Surrogate-model predictions

Formula & Theory & Remark & Interfacial work of separation [J/m^2] \\
\hline
orthorhombic YCuS$_{2}$(100)/cubic lanthanum nitride (100) junction & estimated r2SCAN+rVV10 & - & 0.7 \\
hexagonal niobium disilicide (10$\bar{1}$1)/tetragonal CoPt(100) junction & estimated r2SCAN+rVV10 & - & 4.52 \\
tetragonal RbAgO(101)/monoclinic bismuth dioxide (100) junction & estimated r2SCAN+rVV10 & - & 0.86 \\
Pm-3m RuAl(111) on I41/amd CaCrO4(101) & estimated r2SCAN+rVV10 & this method failed a lab check: work of separation & 1.91 \\
I4/mcm Hf2Si(001) on P4/mmm CuAu(001) & estimated r2SCAN+rVV10 & - & 4.44 \\
La(111) on TaN(110) (rock salt structure) & estimated r2SCAN+rVV10 & this method has passed no lab check, and failed one on pairs that react & 3.49 \\
cubic HfRu(111)/trigonal magnesium bromide (0001) junction & estimated r2SCAN+rVV10 & this method failed a lab check: work of separation & 0.51 \\
monoclinic Pt$_{3}$Si(110)/tetragonal pentaniobium trisilicide (101) junction & estimated r2SCAN+rVV10 & - & 4.4 \\